ML-DFT-r2SCAN gives the dilute limit of In doping in Ca (P6/mmm, hexagonal) a solution energy relative to the elemental solute of -0.9 eV.

ML-r2SCAN+rVV10 with HSE06 band edges gives rhombohedral B6P(01-12) contacted by cubic NbN(100) (remark: this method failed a lab check) a barrier height Φ_Bn of 1.6 eV.

ML-DFT-r2SCAN gives the (11-20) surface of AlCu4In (P63mc) a γ_surf of 1.4 J/m².

ML-DFT-HSE06 predicts that BrLuMoO4 (P-1, triclinic) has an ε_∞ of 3.6.